F6Fr2Mg2Pd [C2/m, monoclinic] / ML-HSE06 / predicted band gap: 2.80 eV
Au4Ge3P5 [Pc, monoclinic] / ML-r2SCAN / shear modulus: 43.4 GPa
Y(0001)/Y2Si2O7(110) interface / ML-r2SCAN+rVV10 (remark: this method failed a lab check) / work of separation: 1.49 J/m²
CsEr2LiS4 [Cmcm, orthorhombic] / ML-r2SCAN+rVV10 (remark: 4f levels left out) / predicted band gap: 2.26 eV